formula, symmetry, functional, remark, result
Hf3Si16Se10S31 (11-1), P2_1/m, ML-r2SCAN+rVV10, -, ionisation energy 5.64 eV
scandium disilicate (111) (thortveitite structure) covered by gallium(010), -, ML-r2SCAN+rVV10, this method failed a lab check, reversible work per unit area to separate the interface into two free surfaces 0.62 J/m²